## Er(HSO4)3 (P21/c)
ML-HSE06 results
electronic polarisability: 17.0 Å³ per formula unit

## YGa (P63/mmc), (0001) surface
ML-r2SCAN results
tensile surface stress averaged over directions: 0.79 N/m

## tetragonal F1 La1 Te1 (No. 129), at 300 K
ML-r2SCAN results
lattice thermal diffusivity: 2.17 mm²/s

## cubic Ir1 Ni1 Sc2 (No. 225)
ML-r2SCAN results
interband ε2 (1.25 eV): 17.7

## cubic Ga6 In1 O8 (No. 225)
ML-r2SCAN results
Poisson ratio: 0.334

## Pm-3m Sc3InN(110) on F-43m ZnTe(110)
ML-r²SCAN+rVV10 with HSE06 band edges results
remark: this method failed a lab check
hole barrier: 1.22 eV

## tetragonal As1 Au1 C2 Se4 Y9 (No. 123)
ML-r2SCAN results
absorption of a small sphere in water (700 to 1350 nm): 12.8 μm²/μm³

## cubic Au1 Cr4 Ga1 S8 (No. 216)
ML-DD-r²SCANH with spin-orbit coupling results
excess of the least direct gap over the band gap by DD-r2SCANH: 0.021 eV

## hexagonal O6 P2 Sr1 (No. 186), neutral oxygen vacancy, O-rich
ML-r2SCAN results
unrelaxed formation energy: 4.80 eV

## triclinic Cr3 Mo2 O24 V6 (No. 2)
ML-r²SCAN+U results
Curie Weiss temperature: 53 K

## cubic Ir4 La1 Sn1 (No. 216)
ML-r2SCAN results
sunlight absorbed by an opaque piece: 35.3 %

## hexagonal Ca2 Cs3 Rh8 Zn35 (No. 191)
ML-r2SCAN results
net moment: 0.000 μB/atom

## Sr2N2S (P42/mmc)
ML-r2SCAN results
hole mass (in the ab plane): 1.21 m_e

## cubic Ir1 Nb1 Pd1 Y1 (No. 216)
ML-r2SCAN results
interband ε2 (2 eV): 15.7

## hexagonal Ag1 Hf3 In3 Si2 (No. 189)
ML-r2SCAN results
elastic constant (C33): 157 GPa

## BeCd3Ge4P8 (P42/mmc), P on Be's site
ML-r²SCAN with HSE06 band edges results
remark: further charges may be stable
transition level below conduction band (+1/0): 0.26 eV